Crystal, Symmetry, Case, Functional, Remark, Result
melt-quenched amorphous Al0.49Ta0.37Hf0.14Ox, -, -, ML-r²SCAN with HSE06's shift, a learned potential made the glass; this method failed a lab check, predicted optical band gap (Tauc) 4.9 eV
(100)-oriented Fe2GaRu surface, F-43m, -, ML-PBEsol, -, workfunction 4.3 eV
AgSc2Tc, P4/mmm, -, ML-r2SCAN, -, electron-phonon resistivity at 300 K 16 uOhm cm
FeLaMo2O8, I-4, -, ML-r²SCAN+U, -, effective mass of holes 8 m_e
(001)-oriented Br4LiTl surface, P2_1/c, -, ML-r²SCAN+rVV10, -, γ_surf 0.1 J/m2
ordered Na0.5K0.5I, R-3m, -, ML-r2SCAN, -, predicted band gap 4.5 eV
Cl6TlVY, P-31c, -, ML-HSE06, -, predicted band gap 3.9 eV
AlTa3N6, Ibca, -, ML-r2SCAN, -, "isotopically pure average lattice thermal conductivity at 300 K (r2SCAN, BTE) 7 W m⁻¹ K⁻¹"
a-Ho0.9Sr0.1O1.45/GaN interface, -, -, ML-r²SCAN with hybrid band edges, a learned potential made the glass; this method failed a lab check; 4f levels left out, conduction-band offset ΔE_c (insulator relative to the semiconductor) 1.4 eV
a-P0.9Si0.1O2.45/1L-MoS2 interface, -, -, ML-r²SCAN with hybrid band edges, a learned potential made the glass; this method failed a lab check, conduction-band offset ΔE_c (insulator relative to the semiconductor) 2.7 eV
ordered Rb0.5Na0.5InBr4, R-3, -, ML-r²SCAN+rVV10, -, effective mass of holes 6 m_e
F2Na5Te4Tl5, I4/mcm, -, ML-r²SCAN+rVV10, -, predicted band gap 0.8 eV
GaLiMo2O8, P-1, -, ML-r2SCAN, -, electronic contribution to the dielectric constant from r2SCAN 3.6
(103)-oriented As2Li8Te surface, Immm, from the bulk band edges, ML-r²SCAN+rVV10, -, ionization potential (IP) 3.5 eV
Nb2O6Sr, C222_1, "Sr vacancy diffusion, ion charge: 2, path: the easiest", ML-r²SCAN on a learned potential's paths, -, migration barrier E_m 2.4 eV
melt-quenched amorphous Sb0.51Te0.26Ge0.23, -, -, ML-r²SCAN+rVV10, a learned potential made the glass, density 5.9 g/cm^3